Estimates, from a fitted model

Columns: ML-estimated electron effective mass [m_e]; ML-estimated optical dielectric constant; ML-estimated bulk modulus [gigapascals]; ML-estimated elastic modulus E [GPa]
GeTe4Se6 is 0.156, 15.2, 25, 35
In0.65Ga0.35N is 0.101, 6.1, 150, 180
Cd1.45In1.012Fe0.088Sn0.45O4 is 0.213, 4.17, 160, 140
Cs0.9Rb0.1 is 0.418, 3.63, 2.1, 2.1
Rb4SiTe4 is 0.98, 4.26, 13, 16
Eu0.95Sr0.05O is 0.52, 7.5, 110, 140
BeRb4P2 is 0.319, 4.27, 18, 19
Ag5Al15TeS27 is 0.55, 4.82, 44, 53
CdLiSb is 0.085, 12.5, 41, 59
TaNa3S4 is 1.42, 4.16, 24, 27
Pb0.76Sn0.24Se is 0.0482, 25.9, 51, 67
Tb2Sr3O6 is 0.72, 3.70, 100, 140
Fe2Si3HgSe4S6 is 9.3, 6.4, 32, 42
ScBr3 is 3.85, 3.78, 15, 26
KSe is 0.472, 3.43, 18, 23
Tl3SbSe3 (R3m) is 0.331, 10.9, 19, 17
In2LiP3Sr is 0.245, 9.5, 51, 80
ZnCsP is 0.261, 7.1, 34, 59
Sr3Al2As3.2P0.8 is 0.61, 7.9, 51, 75
MnTlBr3 is 1.05, 4.41, 21, 24
EuTc3Ni2Br19 is 14.3, 4.91, 14, 20
BiSeCl is 0.382, 8.6, 30, 32
GeC is 0.376, 7.3, 200, 370
Na3BiS3 is 0.85, 5.3, 26, 37